# Output of a DFT surrogate (not calculations)

1. La6FeRh2Pd (R3): ML-r²SCAN plasma frequency 2.02 eV
2. F2Te2S (R-3m, no. 166), F–Te exchange defect, charge: 0: ML-r2SCAN+rVV10 swap energy ΔE_swap for two nearby atoms 1.01 eV
3. GaSb/In0.1875Al0.8125As0.4375Sb0.5625 heterostructure, pseudomorphic on AlSb(001): ML-HSE06+SOC (remark: this method failed a lab check) electron barrier from the first layer into the second layer 0.33 eV
4. Zr4Mn5 (Immm): ML-r²SCAN estimated band-gap energy 0.00 eV